| crystal | space group | system | functional | result |
|---|---|---|---|---|
| orthorhombic YRhZn | Immm, #71 | (010) face | ML-DFT (r2SCAN) | adsorption energy of H by r2SCAN -0.63 eV |
| orthorhombic RbTaV2O8 | Pnma, #62 | (101) face | an ML model of the study of adsorption in HSE06+D4 (starting from r²SCAN's structures) | adsorption energy of OH by HSE06+D4 2.03 eV |
| rhombohedral Hf4O | R-3, #148 | (01-12) face | an ML model of the study of adsorption in HSE06+D4 (starting from r²SCAN's structures) | adsorption energy of F by HSE06+D4 -3.05 eV |
| Y5Al3Ga2Mo4As4 | Pm | (111) surface | ML-RPBE | adsorption energy of H by RPBE -0.88 eV |
| orthorhombic NiCd2Te3 | Cmc21, #36 | (110) face | an ML model of the study of adsorption in HSE06 (starting from r²SCAN+rVV10's structures) | adsorption energy of O by HSE06 2.07 eV |
| hexagonal Nb10Mo9Pt3 | P6122, #178 | (0001) face | ML-RPBE | adsorption energy of CO by RPBE -1.98 eV |
| orthorhombic YRh4Cu6Fe2 | Cmm2, #35 | (100) face | ML-RPBE | adsorption energy of CO by RPBE -1.74 eV |
| Sc10Si3Sb3 | P-62m | (0001) surface | ML-RPBE | adsorption energy of NH2 by RPBE -1.71 eV |